Estimates for ideal, clean interfaces

## rhombohedral LaCuO₃(011̄2) deposited on columbite CaNb₂O₆(100)
estimated r²SCAN+rVV10 results
remark: this method failed a lab check: work of separation
work of separation: 1.37 J/m²

## cubic YPt₃(110) deposited on C15 YNi₂(110)
estimated r²SCAN+rVV10 results
work of separation: 4.49 J/m²

## Pm-3m KNiF3(100) on Pnma SrHfO3(010)
estimated r²SCAN+rVV10 results
work of separation: 2.3 J/m²

## cubic PdCu₃(110) deposited on tetragonal InGaSb₂(112) [zincblende (110)]
estimated r²SCAN+rVV10 results
remark: this method failed a lab check: work of separation
work of separation: 2.33 J/m²